Machine-learning estimates for possibly hypothetical materials (not first-principles results)

formula  space group  system  theory  remark  result
I4/mmm Ba<sub>2</sub>SnO<sub>4</sub>(001) grown on F-43m AlP(100), fit 2  -  -  ML-r²SCAN+rVV10  this method failed a lab check  work of separation per unit area 1.4 J m⁻²
(210) VTc<sub>2</sub>Si surface  P4/mmm  -  ML-r2SCAN  -  work function Φ 4.4 eV
TmHS  P-6m2  (11-24) surface  an ML model of the study of adsorption in HSE06 (starting from r²SCAN+rVV10's structures)  -  HSE06 adsorption energy of CO -0.8 eV
(001) Ba<sub>2</sub>Al<sub>2</sub>Si<sub>3</sub>POs<sub>2</sub>Pt<sub>4</sub> surface  Pma2  -  ML-r2SCAN  -  surface energy per unit area 0.6 J m⁻²
Na2AgAlP2  Ibam  -  ML-r2SCAN  -  r2SCAN electronic dielectric constant 7.6
bilayer of ZrAsBr  -  -  ML-r²SCAN+rVV10  this method failed a lab check  separation energy per unit area 0.26 J m⁻²
amorphous SiO<sub>2</sub>-P<sub>2</sub>O<sub>5</sub>-La<sub>2</sub>O<sub>3</sub>-CaO (molar ratio 68.7:17.2:5.5:8.6)  -  -  ML-r²SCAN+rVV10  a learned potential made the glass  density (d) 2.8 g/cm3
TlLi<sub>3</sub>U<sub>2</sub>Ge<sub>6</sub>  C2/m  -  ML-HSE06  -  estimated band gap E<sub>g</sub> 0.0 eV
PbY2ZrO6  C2  -  ML-DD-r²SCANH with spin-orbit coupling  -  estimated band gap E<sub>g</sub> 4.4 eV
(11-1) Fe<sub>9</sub>Al surface  C2/m  -  ML-r2SCAN  -  surface energy per unit area 2.5 J m⁻²
Sr<sub>6</sub>Sc<sub>3</sub>TaZn<sub>6</sub>Os  P4/mbm  -  ML-r2SCAN  -  estimated band gap E<sub>g</sub> 0.0 eV
V2ScCrC4  P-3m1  -  ML-r²SCAN+U  without LO-TO splitting  highest-frequency Γ mode without LO–TO splitting 789 cm-1